# Predictions of a model fitted to DFT for known or invented materials (not first-principles results)

With ML-r2SCAN, we obtain for Ta$_2$Pt$_2$In [No. 71] a θ$_{Debye}$ of 269 K.

Calculations on Zr$_4$InGe [No. 124] with ML-r2SCAN yield an ε$_2$ at 2 eV excluding the intraband (Drude) term of 18.2.

Calculations on an Y(0001) coating on GeO$_2$(0001) (quartz structure) with ML-r²SCAN+rVV10 yield an equilibrium interfacial distance d$_0$ of 1.45 Å.

With ML-r2SCAN, we obtain for La2YAg [P4mm] an ε$_2$ at 0.5 eV excluding the intraband (Drude) term of 66.

With ML-r2SCAN, we obtain for Sc$_3$Ta$_{24}$Zn$_3$Ge$_2$Pd$_4$ [No. 189] an ε$_2$ at 3 eV excluding the intraband (Drude) term of 16.4.

With ML-r2SCAN, we obtain for Cr [No. 51] a mean ε2 over 800–2500 nm (interband only, no Drude term) of 25.7.

With ML-r²SCAN+rVV10, we obtain for LiZnBS$_3$ [No. 9] (300 K) an isochoric volumetric heat capacity of 1.94 MJ/(m³ K).

Calculations on S$_2$Co$_{15}$Cu$_2$ [No. 81] with ML-r2SCAN yield a product of resistivity and electron mean free path along the most favourable axis of 14.1 ×10⁻¹⁶ Ω m².

With ML-r²SCAN+rVV10, we obtain for Sc2B3P6N7 [F-43m] (at 300 K) a lattice component of thermal diffusivity of 2.84 mm²/s.

Calculations on Sr$_2$AuIn$_4$Al$_3$ [No. 115] with ML-r2SCAN yield a CIE L* of 81.8.

Calculations on Ti$_2$IrB$_2$ [No. 58] with ML-r2SCAN yield a magnetization M of 0.000 μB per atom.

Calculations on Cu$_2$B$_2$O$_4$(OH)$_4$ [No. 14] with ML-r²SCAN+rVV10 shifted to the HSE06 gap yield an ideal solar cell efficiency for a 0.5 μm thick absorber with direct absorption only of 0.8 %.

Calculations on C$_{16}$H$_{12}$CoCl$_2$O$_4$ [No. 9] with ML-r²SCAN+rVV10 yield a predicted direct band gap of 1.48 eV.

With ML-r²SCAN+rVV10, we obtain for HfTe$_2$ [No. 166] a product of resistivity and electron mean free path along the most favourable axis of 91 ×10⁻¹⁶ Ω m².

With ML-r2SCAN, we obtain for Sr$_2$Li$_3$In [No. 69] an ε$_2$ at 2 eV excluding the intraband (Drude) term of 5.79.

With ML-r2SCAN, we obtain for Ba$_2$RuO$_5$ [No. 123] a predicted E$_{gap}$ with SO coupling of 0.06 eV.